| Formula | Space group | Theory | Remark | Result |
|---|---|---|---|---|
| 49.7SiO2–37.3MgO–8.5La2O3–4.5K2O glass (mol%) | - | ML-r2SCAN+rVV10 | a learned potential made the glass | formation energy -3.12 eV/atom |
| Ta3B | #86 | ML-r2SCAN, quasi-harmonic to first order | - | mean linear thermal expansion at 300 K by r2SCAN 5.2 10⁻⁶/K |